crystal & symmetry & system & functional & remark & result \\
\hline
Cu$_3$SiO$_5$ & Pc, monoclinic & - & ML-DFT-HSE06 & - & ε(0) 8 \\
CaY2Mg2 & Cmcm & (131) surface & ML-DFT-r2SCAN & - & vacuum work function 3.3 eV \\
MgSnP$_{14}$(201) & Pnma, orthorhombic & - & ML-DFT-r2SCAN & - & ionization energy 5.4 eV \\
Na$_3$LaO$_3$ & P$\bar{3}$1m, trigonal & - & ML-DFT-r2SCAN & without LO-TO splitting & highest phonon wavenumber at q = 0 (without LO–TO splitting) 475 cm⁻¹ \\
Cu$_3$NiGa$_2$S$_2$Br$_6$ & P$\bar{1}$, triclinic & - & ML-HSEsol & - & ε(0) 7 \\
C$_{14}$H$_{15}$NO$_3$ & P2$_1$, monoclinic & - & ML-r2SCAN+rVV10 & - & CBM effective mass 7 m0 \\
a-S$_{0.61}$As$_{0.34}$In$_{0.05}$ & - & - & ML-r2SCAN+rVV10 & a learned potential made the glass & formation energy -0.1 eV atom⁻¹ \\
HfTaAl & I4mm, tetragonal & - & ML-DFT-r2SCAN & - & ΔH$_f$ -0.2 eV atom⁻¹ \\
N$_2$Sr$_6$Mn & Fm$\bar{3}$m, cubic & - & ML-DFT-r2SCAN & - & modulus of rigidity (G) 15 GPa \\
CsCrSnS4 & Pm & - & ML-DFT-HSE06 & - & estimated bandgap 2.1 eV \\
TaNi$_{12}$Ga$_3$ & P4/mmm, tetragonal & - & ML-DFT-PBEsol & - & modulus of rigidity (G) 98 GPa \\
PbTiO$_4$ & P4/nbm, tetragonal & - & ML-DFT-HSE06 & - & estimated bandgap 2.4 eV \\